# Output of a DFT surrogate for known or invented materials

Formula, Symmetry, Theory, Remark, Result
CuTa2F12, P-1, ML-r2SCAN+rVV10 shifted to the HSE06 gap, -, η_max of an ideal 0.5 μm thick solar cell (direct transitions only) 0 %
Au4In3Sn, I4/mmm, ML-r²SCAN, -, stiffness coefficient c11 113 GPa
K2Si3Sb4, P2_1/c, ML-r2SCAN+rVV10, -, longitudinal sound velocity 3.2 km/s
Fm-3m PbF2(111) on Ia-3 Dy2O3(110), -, ML-r2SCAN+rVV10 with HSE06 band edges, 4f levels left out, band offset CBM(PbF2) − CBM(Dy2O3) -0.5 eV
Ca2IrAs, P2_1/m, ML-r²SCAN, -, predicted SOC-corrected band gap 0.0 eV
MoCoSi, Pnma, ML-r²SCAN, -, speed of sound (transverse waves) 4.0 km/s
Sc3InIr2, P4/mmm, ML-r²SCAN, "probably metallic, and in good metals electrons carry most of the heat", "κ_ph,min 0.74 W/(m K)"
MgTe3, Cmcm, ML-r2SCAN+rVV10, -, total magnetic moment per atom 0.00 μB/atom
Ti4WIr5, P4/mmm, ML-r²SCAN, -, electronic density of states N(E_F) with SO coupling 0.8 per eV per atom
CoPt3Sb8, C2/m, ML-r2SCAN+rVV10, -, density of states at the Fermi level 0.23 per eV per atom
LaFeN2, Pmmn, ML-r²SCAN, -, E(next same-spin CB) − E(lowest CB) 0.2 eV
Zn2Co3Cu5F20, P-1, ML-r2SCAN+U shifted to the HSE06 gap, -, energy at which direct absorption first reaches 10 per micrometre 3.6 eV